{"compound": "BaMg2N2", "space_group": "P-3m1", "system": "for T = 300 K", "method": "ML-r2SCAN", "κ_lat without phonon-isotope scattering [W/(m K)]": 6.7}
{"compound": "Zr2PS2", "space_group": "R-3m", "method": "ML-PBEsol", "electrical resistivity at 300 K [μΩ-cm]": 68}
{"compound": "(100) MnFe4W3O16 surface", "space_group": "C2", "method": "ML-r2SCAN", "ΔE_S* (r2SCAN) [eV]": 0.51}
{"compound": "Ra2CuWO6", "space_group": "C2/m", "method": "ML-HSE06", "predicted band gap [eV]": 3.58}
{"compound": "C10H8Br2N2Ge", "space_group": "C2/c", "method": "ML-r2SCAN+rVV10", "hole effective mass [m_e]": 4.7}
{"compound": "Rb2UTaO6", "space_group": "Fm-3m", "method": "ML-r2SCAN+U", "bulk modulus B0 [GPa]": 166}
{"compound": "Rb2GdScO4", "space_group": "Pbcn", "method": "ML-r2SCAN", "hole effective mass [m_e]": 4.5}
{"compound": "(102) Ti4SiGa3 surface", "space_group": "P4/mmm", "method": "ML-r2SCAN+rVV10", "workfunction [eV]": 4.27}